# Estimates from a network trained on simulations for materials that may not exist

Al2 N4 Si1 Zn1 (space group Imma, orthorhombic) by ML-DFT-HSE06 -> estimated SOC-corrected band gap 4.34 eV
Ir2 Pd2 Pt19 W1 Zn4 (space group Amm2, orthorhombic) by ML-DFT-r2SCAN -> estimated SOC-corrected band gap 0.00 eV
Al6 In1 Zn2 (space group P4/mmm, tetragonal) by ML-DFT-r2SCAN -> estimated SOC-corrected band gap 0.00 eV
Cu2 Mg1 P1 S4 (space group I-42m, tetragonal) by ML-DFT-r2SCAN -> estimated SOC-corrected band gap 0.83 eV
Cs3As6N11 (space group P4132) by ML-DFT-HSE06 -> estimated SOC-corrected band gap 3.71 eV
Cs4 O8 Pa1 Se4 Ta3 (space group P-1, triclinic) by ML-DFT-r2SCAN -> estimated SOC-corrected band gap 2.11 eV
F8 Fe2 Sn1 (space group C2/m, monoclinic) by ML-r2SCAN+U+rVV10 -> estimated SOC-corrected band gap 1.89 eV
PbNa16Cd7Si8Se24S8 (space group Cm) by ML-r2SCANh -> estimated SOC-corrected band gap 2.82 eV